# Machine-learning estimates (not first-principles results)

ML-HSE06 predicts that Na3VCl6 (space group P-1, #2) has a predicted band-gap energy of 2.99 eV.
ML-r2SCAN gives a-Ge23.9Sc11.3O64.8 (remark: a learned potential made the glass) an energy of formation per atom of -2.51 eV per atom.
ML-r2SCAN predicts that Mn2CuZn9 (space group P-1, #2) has a free-carrier plasma frequency of 3.78 eV.
ML-r2SCAN+rVV10 with HSE06 band edges predicts that a Cu2SnTe3(010) contact to Si3Ge(112) [diamond structure (110)] (remark: this method failed a lab check) has a φBn of 0.52 eV.